ML estimates for materials that may not exist:

With ML-r2SCAN+rVV10 with HSE06 band edges, we obtain for the Ti (0001)/BAs (111)B interface, coincidence cell 2 (remark: this method failed a lab check) an electron barrier of 1.02 eV.
Calculations on Zr6PtAs (space group Pm-3) with ML-r2SCAN yield a formation energy of -0.62 eV per atom.
Calculations on Ti4Nb12SiGe10 (space group P4/mcc) with ML-r2SCAN yield a plasma frequency of 2.38 eV.
Calculations on amorphous Ge9Te64Se27 with ML-r2SCAN+rVV10 (remark: a learned potential made the glass) yield a Young's modulus of 17.8 GPa.
With ML-r2SCAN with HSE06's shift, we obtain for amorphous 34.1Y2O3-14.1Ta2O5-26.7HfO2-25.2SiO2 (mol%) (remark: a learned potential made the glass; this method failed a lab check) an estimated Tauc gap of 5.23 eV.
With ML-r2SCAN, we obtain for amorphous Si9Se22Ge69 (remark: a learned potential made the glass) a static dielectric constant of 21.0.
Calculations on the CsSrCl3 (100) surface (space group Pnma) with ML-r2SCAN+rVV10 yield a surface energy of 0.36 J/m².
Calculations on amorphous P0.7Zr0.3O1.65 on 4H-SiC with ML-r2SCAN with hybrid band edges (remark: a learned potential made the glass; this method failed a lab check) yield an electron barrier of 2.84 eV.
Calculations on CaLaAgS3 (space group P2_13) with ML-r2SCAN, quasi-harmonic to first order yield a mean linear thermal expansion at 300 K by r2SCAN of 14.6 10⁻⁶/K.
With ML-r2SCAN, we obtain for Ca2PdAg6 (space group C2/m) a formation energy of -0.24 eV per atom.
With ML-r2SCAN+rVV10, we obtain for Ge3MoO6 (space group C2/c) (remark: without LO-TO splitting) a highest zone-center phonon frequency of 873 cm⁻¹.
Calculations on the ordered Sr2AgZn0.5Cd1.5V3O12 (110) surface (space group C2/c) with ML-r2SCAN yield a surface energy of 0.75 J/m².